Task: estimate the ML-r²SCAN with HSE06 band edges result for a Ni3Si contact on AlGaAs2(001) (remark: this method failed a lab check).
Answer: electron Schottky barrier 0.9 eV

Task: estimate the ML-r²SCAN with HSE06 band edges result for a Ni3Sn4 contact on AlSb(110) (remark: this method failed a lab check).
Answer: electron Schottky barrier 1.0 eV

Task: estimate the ML-r²SCAN with HSE06 band edges result for a MoIr contact on Ga2AsP(001) (remark: this method failed a lab check).
Answer: electron Schottky barrier 1.0 eV

Task: estimate the ML-r²SCAN with HSE06 band edges result for MgCu2 on InGaP2(001) (remark: this method failed a lab check).
Answer: electron Schottky barrier 0.7 eV